Estimated by a model fitted to DFT

| Formula | Method | Work of separation [J/m²] |
|---|---|---|
| P63/mmc CuAlO2(10-10) on Fm-3m AgCl(100) | ML-estimated r2SCAN+rVV10 | 0.56 |